Within ML-r²SCAN+rVV10, a (0001) slab of Sr<sub>3</sub>As in P6<sub>3</sub>/mmc is found to have a surface formation energy of 0.4 J m-2.

The (111) surface of PbZr7O16 in Fm-3m was studied in ML-DFT (r2SCAN), where its surface formation energy equals 1.1 J m-2.